Approximate values: calculated results with some random noise added.

Approximate HSE06 | a vacancy–Al defect pair (Va_O–Al_Hf) in HfO2 (Pca2_1) | metastable ε(2-/3-) − E_v | 5.55 eV
The approximate r2SCAN+rVV10 result for the W_ad (unrelaxed) of a Ru(0001) contact to monolayer GaS is about 1.40 J m-2.
Q: What is the approximate r²SCAN migration barrier for 3D percolation for vacancy-assisted diffusion of substitutional In on Cd sites in CdTe (-1 charge state)? A: 1.1 eV.
The approximate r2SCAN+rVV10 number for the W_ad (unrelaxed) of a Cu(110) contact to monolayer PtTe2 is 1.24 J m-2.
Entry for Si on Ga's site next to interstitial F in wurtzite GaN (P63mc) (remark: Si_Ga–F_i(+2) can rearrange into a lower defect): approximate HSE06 ε(2+/0) − E_v = 0.16 eV.
Within approximate r²SCAN, the E(d = 4.37 Å) − E(nearest pair) for q = 0 (lowest found) for a Si–Ca defect pair (Si_Al–Ca_Al) in AlN comes to 0.18 eV.
Within approximate r2SCAN+rVV10, the work of separation for Pm-3m Sc3InN(110) on Pnma LaYO3(001) (remark: this method failed a lab check: work of separation) comes to about 1.94 J m-2.
Note that the approximate r²SCAN segregation energy from bulk InP for S in place of As or P at the interface of In0.5Ga0.5As on InP(001) (0.72×10¹⁴ per cm²) is 0.01 eV.
Based on approximate r²SCAN, the Arrhenius activation energy for diffusion for vacancy-assisted diffusion of substitutional Au on Mo sites in Mo is estimated at 3.9 eV.
With approximate HSE06, the pairing energy for In_Ga^{0} + N_As^{0} ⇌ (In_Ga–N_As)^{0} (> 0 is attractive) for a N–In defect pair (N_As–In_Ga) in GaAs is about 0.59 eV.
The table lists the approximate HSE06 energy at the As site in bulk In0.5Ga0.5As relative to the main interface site for Se in place of As or P at the interface of In0.5Ga0.5As on InP(001) (1.43×10¹⁴ per cm²) as -0.1 eV.
